# Predictions of a model fitted to DFT for known or invented materials (not first-principles results)

ML-r2SCAN+rVV10 run on BaAgSb(10-10)/trigonal lanthanum oxide (01-11) (remark: this method failed a lab check) finished: work of separation W_sep = 0.55 J/m^2
ML-r2SCAN+rVV10 run on I41/amd Sn(100) on Pnma GeS(001) (remark: this method failed a lab check) finished: work of separation W_sep = 0.45 J/m^2
ML-r2SCAN+rVV10 run on silver subfluoride (01-11)/trigonal silicon nitride (10-10) (remark: this method failed a lab check) finished: work of separation W_sep = 2.03 J/m^2
ML-r2SCAN+rVV10 run on tetragonal molybdenum dioxide (101)/thallium antimony telluride (10-14) (remark: this method failed a lab check) finished: work of separation W_sep = 0.81 J/m^2
ML-r2SCAN+rVV10 run on titanium trialuminide (112)/titanium monosilicide (110) (remark: this method failed a lab check) finished: work of separation W_sep = 2.61 J/m^2
ML-r2SCAN+rVV10 run on Pm-3m AuZn(100) on Cmcm CaSO4(010) (remark: this method failed a lab check) finished: work of separation W_sep = 0.43 J/m^2
ML-r2SCAN+rVV10 run on tantalum nitride (11-20) [P-6m2]/antimony selenide (101), fit 3 (remark: this method failed a lab check) finished: work of separation W_sep = 2.13 J/m^2
ML-r2SCAN+rVV10 run on hexagonal molybdenum disulfide (0001)/AlInN2(010) [wurtzite (10-10)] (remark: this method failed a lab check) finished: work of separation W_sep = 0.52 J/m^2
ML-r2SCAN+rVV10 run on strontium fluoride (110)/YCuS2(100) (remark: this method failed a lab check) finished: work of separation W_sep = 0.72 J/m^2
ML-r2SCAN+rVV10 run on tantalum borate (110)/titanium nitride (100) (remark: this method failed a lab check) finished: work of separation W_sep = 1.24 J/m^2
ML-r2SCAN+rVV10 run on Fm-3m Ag(100) on F-43m AlAs(110) (remark: this method failed a lab check) finished: work of separation W_sep = 1.10 J/m^2
ML-r2SCAN+rVV10 run on dimolybdenum carbide (101)/nickel chloride (0001) (remark: this method failed a lab check) finished: work of separation W_sep = 1.12 J/m^2
ML-r2SCAN+rVV10 run on Si3Ge(112) [diamond structure (110)]/yttrium orthoaluminate (001) (remark: this method failed a lab check) finished: work of separation W_sep = 1.97 J/m^2
ML-r2SCAN+rVV10 run on P42/mnm RuO2(100) on P-3m1 CaMg2As2(0001) (remark: this method failed a lab check) finished: work of separation W_sep = 1.61 J/m^2
ML-r2SCAN+rVV10 run on AlTi4N3(0001)/zinc tin antimonide (100) (remark: this method failed a lab check) finished: work of separation W_sep = 2.78 J/m^2
ML-r2SCAN+rVV10 run on lithium fluoride (100)/iridium(100) (remark: this method failed a lab check) finished: work of separation W_sep = 0.69 J/m^2
ML-r2SCAN+rVV10 run on zinc telluride (110)/magnesium stannide (111), fit 2 (remark: this method failed a lab check) finished: work of separation W_sep = 0.52 J/m^2
ML-r2SCAN+rVV10 run on Pnma BaSi2O5(100) on I-42d AgInTe2(110) (remark: this method failed a lab check) finished: work of separation W_sep = 0.27 J/m^2
ML-r2SCAN+rVV10 run on Fm-3m NaBr(100) on P21/c La2Si2O7(100) (remark: this method failed a lab check) finished: work of separation W_sep = 0.59 J/m^2
ML-r2SCAN+rVV10 run on I4/mmm Rb2CaH4(001) on Fm-3m LiH(100) (remark: this method failed a lab check) finished: work of separation W_sep = 0.27 J/m^2
ML-r2SCAN+rVV10 run on Cmcm FeAl6(001) on I4/mmm CaO2(001) (remark: this method failed a lab check) finished: work of separation W_sep = 6.96 J/m^2
ML-r2SCAN+rVV10 run on tin(100)/tin telluride (111) (remark: this method failed a lab check) finished: work of separation W_sep = 0.55 J/m^2
ML-r2SCAN+rVV10 run on tantalum borate (110)/Al2Ge2O7(11-1) (remark: this method failed a lab check) finished: work of separation W_sep = 1.09 J/m^2
ML-r2SCAN+rVV10 run on niobium phosphide (103)/lead selenide (100) (remark: this method failed a lab check) finished: work of separation W_sep = 0.80 J/m^2